{"compound": "monoclinic C5H7N3O2S", "space_group": "P2_1/c", "method": "ML-r²SCAN+rVV10", "predicted bandgap [eV]": 3.31}
{"compound": "orthorhombic RbF·H2O(001) surface", "space_group": "Pmma", "method": "ML-r²SCAN+rVV10", "ionization potential (IP) [eV]": 6.40}
{"compound": "a-SiBON (19.9 at.% Si, 17 at.% B, 58.7 at.% O and 4.4 at.% N)", "method": "ML-r2SCAN", "remark": "a learned potential made the glass", "static dielectric constant ε_0": 3.77}
{"compound": "tetragonal MgIn2SnAs4", "space_group": "I-42m", "system": "O_As", "method": "ML-r²SCAN+rVV10 with HSE06 band edges", "remark": "further charges may be stable", "(0/-1) acceptor level above the valence band [eV]": 0.71}
{"compound": "SrFeAsO", "space_group": "Cmc21", "system": "(010) surface", "method": "ML-r2SCAN", "specific surface energy [J/m²]": 0.69}
{"compound": "cubic perovskite RbPaO3", "method": "ML-HSEsol", "ΔE_f [eV/atom]": -3.31}
{"compound": "cubic La2HgGe", "space_group": "Fm-3m", "method": "ML-r2SCAN", "shear modulus G [GPa]": 21.5}
{"compound": "trigonal Hf2N2S", "space_group": "P-3m1", "system": "Si_Hf, Δμ at the growth limit of lowest defect ΔH_f", "method": "ML-r²SCAN with HSE06 band edges", "remark": "further charges may be stable", "E_form (E_F at midgap) [eV]": 2.31}
{"compound": "β-Al0.75Ga1.25O3/β-Al1.25In0.25Ga0.5O3 on β-Al0.25In0.25Ga1.5O3(010)", "method": "an ML model of a dielectric-dependent hybrid with spin–orbit coupling", "remark": "this method failed a lab check", "VBO (first layer relative to the second layer) [eV]": 0.17}
{"compound": "trigonal Ca2MgO3", "space_group": "P-3m1", "system": "P_O", "method": "an ML model of the study of a defect (r²SCAN, against HSE06's band edges)", "remark": "further charges may be stable", "ΔE_f of the defect at midgap under optimal growth conditions for its formation [eV]": 3.58}
{"compound": "CSO3ClF3", "space_group": "P21/c", "system": "neutral F vacancy, F-rich", "method": "ML-r2SCAN", "formation enthalpy [eV]": 3.70}
{"compound": "Ag8Hg4FeGe3O16", "space_group": "P212121", "method": "ML-r²SCANh", "predicted bandgap [eV]": 0.93}
{"compound": "Pb(111)/orthorhombic perovskite-structured NaTaO3(120)", "method": "ML-r²SCAN+rVV10", "remark": "this method failed a lab check", "work of interfacial separation per unit area [J/m²]": 0.28}
{"compound": "I-42d CdSnAs2(100)/Ia-3 Gd2O3(110) heterojunction", "method": "ML-r²SCAN+rVV10 with HSE06 band edges", "remark": "4f levels left out", "VBO (film relative to the substrate) [eV]": 2.58}
{"compound": "Rb2U3O8(RuO3)2", "space_group": "P-1", "method": "ML-HSE06", "electronic dielectric constant": 4.29}
{"compound": "a-Ga–Si–Te (81 at.% Ga, 13 at.% Si and 6 at.% Te)", "method": "ML-r²SCAN+D3", "remark": "a learned potential made the glass", "per-atom formation energy [eV/atom]": -0.44}
{"compound": "a-SiScON (23.4 at.% Si, 15.6 at.% Sc, 42.7 at.% O and 18.3 at.% N)", "method": "ML-r²SCAN with HSE06's shift", "remark": "a learned potential made the glass; this method failed a lab check", "predicted Tauc gap energy E_T [eV]": 4.63}
{"compound": "Pnma SrZnO2(100)/P6_3/mmc SrAgP(10-10) heterojunction", "method": "ML-r²SCAN+rVV10 with HSE06 band edges", "VBO (film relative to the substrate) [eV]": -2.53}
{"compound": "amorphous boron calcium oxide (Ca/(B+Ca) = 0.41)", "method": "ML-r²SCAN+rVV10", "remark": "a learned potential made the glass", "energy of formation ΔE_f [eV/atom]": -2.93}
{"compound": "amorphous hafnium silicon lanthanum oxide (Si/(Hf+Si+La) = 0.31, La/(Hf+Si+La) = 0.24)", "method": "ML-r2SCAN", "remark": "a learned potential made the glass", "static dielectric constant ε_0": 14.8}
{"compound": "monoclinic AgSnF5", "space_group": "C2/c", "system": "In_Sn", "method": "an ML model of the study of a defect (r²SCAN, against HSE06's band edges, with one trapped carrier's self-interaction removed)", "remark": "further charges may be stable", "ΔE_f of the defect at midgap under optimal growth conditions for its formation [eV]": 0.25}
{"compound": "CrPS3 (2L)", "method": "ML-r²SCAN+rVV10", "remark": "this method failed a lab check", "separation work [J/m²]": 0.270}
{"compound": "orthorhombic VPt", "space_group": "Cmmm", "system": "neutral Va_V, V-rich regime", "method": "ML-r2SCAN", "formation enthalpy [eV]": 2.54}
{"compound": "tetragonal HfMgN2(100) surface", "space_group": "I-42d", "method": "ML-r²SCAN+rVV10", "ionization potential (IP) [eV]": 3.74}